Estimates for ideal, clean interfaces

## F-43m TiCoSb(110) with a P63/mmc InGaO3(0001) overlayer
ML-r²SCAN+rVV10 results
work of separation: 2.2 J/m²

## P21/c Ca3WO6(10-1) with a Fm-3m ErAs(100) overlayer
ML-r²SCAN+rVV10 results
remark: this method failed a lab check: work of separation
work of separation: 1.2 J/m²

## Pnma AlO2H(100) with a P6/mmm YbSi2(11-20) overlayer
ML-r²SCAN+rVV10 results
remark: this method failed a lab check: work of separation
work of separation: 0.7 J/m²

## P4/nmm SnO(001) with a Pm-3n Nb3Au(100) overlayer
ML-r²SCAN+rVV10 results
remark: this method failed a lab check: work of separation
work of separation: 1.6 J/m²

## P21/m ZrTe3(001) with a Pm-3m Ti3InN(111) overlayer
ML-r²SCAN+rVV10 results
work of separation: 1.6 J/m²

## Cmc21 Rb2S3(010) with a P-3m1 Rb2PtC2(10-10) overlayer
ML-r²SCAN+rVV10 results
work of separation: 0.5 J/m²

## Fm-3m BaO(100) with a Pm-3n Mo3Si(100) overlayer
ML-r²SCAN+rVV10 results
remark: this method failed a lab check: work of separation
work of separation: 1.6 J/m²

## Fm-3m LaS(100) on I-42m Cu2CdGeTe4(001)
ML-r²SCAN+rVV10 results
remark: this method failed a lab check: work of separation
work of separation: 1.3 J/m²

## P42/mnm IrO2(101) with a P4/mbm Ta3B2(111) overlayer
ML-r²SCAN+rVV10 results
work of separation: 5.3 J/m²

## I-43d Cu15Si4(100) on Fm-3m ErSb(100)
ML-r²SCAN+rVV10 results
work of separation: 1.8 J/m²

## Immm V3B4(001) with a Pm-3m VRh3(100) overlayer
ML-r²SCAN+rVV10 results
work of separation: 5.1 J/m²

## Fm-3m ErAs(100) on R-3 Pd20Te7(01-12)
ML-r²SCAN+rVV10 results
work of separation: 1.7 J/m²

## Im-3m Nb(110) on I4mm Pb2ZrTiO6(100) [perovskite (110)]
ML-r²SCAN+rVV10 results
remark: this method failed a lab check: work of separation
work of separation: 2.9 J/m²

## P-6m2 ZrTe(11-20) with an I41md NbP(001) overlayer
ML-r²SCAN+rVV10 results
work of separation: 2.9 J/m²

## AgMg(110) bonded to Sc-terminated aluminium diboride-type ScB2(11−21)
ML-r²SCAN+rVV10 results
remark: this method has passed no lab check, and failed one on pairs that react
work of separation: 1.6 J/m²

## Pnma PtGe(101) on I4/mcm Zr2Si(211)
ML-r²SCAN+rVV10 results
work of separation: 3.2 J/m²

## Fm-3m BaF2(110) with a Fdd2 Au2O3(010) overlayer
ML-r²SCAN+rVV10 results
work of separation: 1 J/m²

## P4/mmm FeNi(001) on P6/mmm ScB2(11-20)
ML-r²SCAN+rVV10 results
work of separation: 4.2 J/m²

## C2/m Pt3Si(110) on R-3c LaAlO3(0001)
ML-r²SCAN+rVV10 results
remark: this method failed a lab check: work of separation
work of separation: 1.5 J/m²

## P3221 SiO2(10-10) with a Pm-3m Cu3Au(110) overlayer
ML-r²SCAN+rVV10 results
remark: this method failed a lab check: work of separation
work of separation: 2 J/m²

## R-3m Bi2Te2S(0001) with a Pm-3m TiRu(111) overlayer
ML-r²SCAN+rVV10 results
remark: this method failed a lab check: work of separation
work of separation: 2.5 J/m²

## F-43m ZnS(110) with a Pm-3m TaIr3(110) overlayer
ML-r²SCAN+rVV10 results
remark: this method failed a lab check: work of separation
work of separation: 2.5 J/m²

## Au(111) bonded to B-terminated aluminium diboride-type ScB2(0001)
ML-r²SCAN+rVV10 results
remark: this method has passed no lab check, and failed one on pairs that react
work of separation: 2.7 J/m²

## P-6m2 NbN(10-11) on Fm-3m La(100)
ML-r²SCAN+rVV10 results
work of separation: 2.9 J/m²

## Pt(001) bonded to molybdenum disilicide-type WSi2(110)
ML-r²SCAN+rVV10 results
remark: this method has passed no lab check, and failed one on pairs that react
work of separation: 4.8 J/m²

## P42/nmc HfO2(101) with a P63/mmc Os(0001) overlayer
ML-r²SCAN+rVV10 results
remark: this method failed a lab check: work of separation
work of separation: 1.6 J/m²

## Fm-3m Au(110) with a Fm-3m Co(111) overlayer
ML-r²SCAN+rVV10 results
work of separation: 2.9 J/m²

## Pnma CoB(001) with a Fd-3m HfMo2(111) overlayer
ML-r²SCAN+rVV10 results
work of separation: 5.7 J/m²

## Pnma Ir2Si(100) with a Cmcm ZrSi2(021) overlayer
ML-r²SCAN+rVV10 results
work of separation: 4.5 J/m²

## Fm-3m NaBr(100) with a P212121 BaGeO3(001) overlayer
ML-r²SCAN+rVV10 results
work of separation: 0.4 J/m²

## P42/mnm SnO2(100) with a Pnma NiGe(001) overlayer
ML-r²SCAN+rVV10 results
remark: this method failed a lab check: work of separation
work of separation: 1.3 J/m²

## I-42m Cu2HgGeS4(110) on Fd-3m Si(110)
ML-r²SCAN+rVV10 results
work of separation: 1.9 J/m²